# Output of a DFT surrogate for possibly hypothetical materials (not calculations)

Within ML-r²SCAN+rVV10, amorphous Ge39Th29Nb20Ga12 oxide (remark: a learned potential made the glass) is found to have a tensile modulus of 81 GPa.
Zr3Cu3Si7Ni12 [P-43m] was studied in ML-r2SCAN meta-GGA, where its ħω_p equals 2.43 eV.
Within ML-HSEsol, Y2In2Ga6CoS16 [C2/c] is found to have an estimated band gap of 2.46 eV.
Y3AlS6 [Cmc21] was studied in ML-r2SCAN meta-GGA, where its mean κ_lat at room temperature with no phonon–isotope scattering (r2SCAN phonon BTE) equals 3.5 W/mK.
Within ML-r²SCAN+rVV10, amorphous Ti72Hf21Y7 oxide (remark: a learned potential made the glass) is found to have a density of 5.31 g/cm^3.
Im-3m Fe(100) on Pnnm RuAs2(010) was studied in ML-r²SCAN+rVV10 (remark: this method failed a lab check), where its work of interfacial separation equals 2.56 J/m².
Within ML-r²SCAN+rVV10, (HfO2)0.773(Ta2O5)0.227 glass (remark: a learned potential made the glass) is found to have a tensile modulus of 129 GPa.
Within ML-r2SCAN meta-GGA, BaSiN2 [P21/c] is found to have an εs of 16.9.
amorphous Ag21Se79 was studied in ML-r²SCAN+rVV10 (remark: a learned potential made the glass), where its energy of formation from the elements equals 0.06 eV/atom.
The (301) surface of Mg3GaAs3 [Pnma] (from the bulk band edges) was studied in ML-r2SCAN meta-GGA, where its ionization potential (IP) equals 4.29 eV.
Within ML-r²SCAN+U, Cs5CdNi4Cl15 [P63/mmc] is found to have a ΔHf of -1.65 eV/atom.
Within ML-HSE06 hybrid DFT, Mg3CaZr2O9 [P-3m1] is found to have an estimated band gap of 0.19 eV.
Within ML-r²SCAN+rVV10, the (100) surface of LuCo3P2 [Pmmn] is found to have a vacuum work function of 4.23 eV.
Sn15Ge17Te20Se48 glass was studied in ML-r2SCAN meta-GGA (remark: a learned potential made the glass), where its low-frequency dielectric constant equals 18.7.
Rb3AuSe2 [R-3c] was studied in ML-r²SCAN+rVV10 (remark: without LO-TO splitting), where its highest-frequency Γ mode without LO–TO splitting equals 230 1/cm.
Within ML-r²SCAN+rVV10 with HSE06 band edges, I4mm Pb2ZrTiO6(110) [perovskite (100)] on R-3m RbDyO2(0001) (remark: 4f levels left out) is found to have a valence band offset (Pb2ZrTiO6 relative to RbDyO2) of -2.14 eV.
Within ML-r²SCAN with HSE06 band edges, a zirconium-on-yttrium substitution (ZrY) in CaFe2O4-type SrY2O4 (remark: further charges may be stable) is found to have a donor level (+/0) above Ev of 4.91 eV.
Ge18Sb19Te42S21 glass was studied in ML-r2SCAN meta-GGA (remark: a learned potential made the glass), where its low-frequency dielectric constant equals 26.0.
TiZn3 on Ge(110) was studied in ML-r2SCAN meta-GGA, where its energy per unit interface area equals 0.63 J/m².
Within ML-r²SCAN+rVV10 with HSE06 band edges, Fd-3m ZrW2(111) on R-3m RbLaO2(0001) (remark: this method failed a lab check) is found to have a Schottky barrier height for electrons of 4.14 eV.
Within ML-r2SCAN meta-GGA, the (010) surface of CrRuAs2 [Pmn21] is found to have a r2SCAN-calculated sulfur adsorption energy ΔE_S of -1.22 eV.
MgCdPdF8 [R3c] was studied in ML-r2SCAN meta-GGA, where its ε∞ (r2SCAN) equals 2.75.
Within ML-r²SCAN+rVV10, MgN [F-43m] is found to have a mean κ_lat at room temperature with no phonon–isotope scattering (r2SCAN phonon BTE) of 66 W/mK.
Within ML-r²SCAN with HSE06 band edges, Mo5Si3 on Ge(001) (remark: this method failed a lab check) is found to have a Schottky barrier height for electrons of 0.62 eV.